Estimates, from a fitted model

For each compound: ML-estimated band gap [electron volts]; ML-estimated Debye temperature [kelvin]; ML-estimated H_V [GPa]; ML-estimated volume per atom [Å³/atom]
K₂RbYF₆ (potassium rubidium yttrium fluoride), 9.7 280 1.1 19.40
Cs₂LiIrC₄.₈O₁.₂N₆ (Fm3̄m), 5.5 210 2.4 18.81
Mo0.69W0.31S0.22Se1.78, 1.6 260 4.1 19.95
Cd0.05Pb0.95Se, 0.26 170 0.52 28.6
P₀.₂₅Tl₄.₇₅Te₃, 0.48 110 1.0 32.2
Sc₀.₂₅Er₀.₇₅VO₄ (scandium erbium vanadium oxide), 3.6 440 7.1 12.88
Al₁.₇Ga₀.₃Se₃ (aluminum gallium selenide) (Cc), 2.9 260 3.8 24.6
AgIn₀.₉Al₀.₁Te₂ (silver indium aluminum telluride), 1.1 160 1.3 32.4
Sr₀.₄Ca₁.₆VN₃ (strontium calcium vanadium nitride) (C2/c), 2.1 470 7.6 14.48
KEuBr₃ (potassium europium bromide), 3.0 150 0.56 36.0
AgTa₀.₁Nb₀.₉O₃ (silver tantalum niobium oxide), 2.8 380 5.3 12.23
TiI₁.₂Br₀.₈, 2.1 150 1.5 29.5
Al₀.₉Y₀.₁N (aluminum yttrium nitride), 5.1 790 17 11.05
SrIn₂Se₄ (strontium indium selenide), 2.4 200 1.6 28.9
Li₂Se₄SiZn, 3.1 260 2.4 22.5
NdTl₃S₅ (neodymium thallium sulfide), 1.5 170 1.2 25.9